Predictions of a model fitted to DFT for real and hypothetical materials

Task: estimate the ML-RPBE result for C3Fe4Sr (001) (P4/mmm).
Answer: OH adsorption energy (RPBE) -1.71 eV

Task: estimate the ML model of a dielectric-dependent hybrid with spin–orbit coupling result for the KTaO3/YLuO3 heterojunction, strained to PbSnO3 (001) (remark: this method failed a lab check).
Answer: valence band step from YLuO3 to KTaO3 -0.22 eV

Task: estimate the ML-r2SCAN+rVV10 result for glassy Ge0.08Sb0.16Se0.76 (remark: a learned potential made the glass).
Answer: Young's modulus 15.7 GPa

Q: What does ML-r2SCAN+rVV10 give for amorphous Zn50Ag50 oxide (remark: a learned potential made the glass)?
A: The ΔE_form is -0.97 eV/atom.